Estimates, from a fitted model

# ML-estimated E_g [electronvolts]; ML-estimated atomic volume [Å³/atom]
SeI, 1.73, 36
PbTe0.495W0.055Se0.35O0.1, 0.36, 29
Se4MoCu2, 1.34, 23
Nb0.94Ta0.06O0.89Cl, 1.19, 17.1
ClSi2O4, 7.30, 15.9
RbInSe3 (P2_1/c, No. 14), 1.97, 32
SrScTe3Ag, 1.09, 29
Ni0.6Cu0.4O, 1.80, 9.6
KV3(TeO6)2, 2.56, 14.2
Rb2PtBr6, 1.81, 32
CsCe2Ag2SbS6, 1.83, 26
RbEuPSe4 (P2_1/m, No. 11), 1.90, 30
Rb0.5Cs0.5PbI3, 1.97, 44
TlSnI3 (thallium tin triiodide), 1.93, 40
Cs2CdSe2, 3.13, 38
Dy4Se3S4, 1.57, 24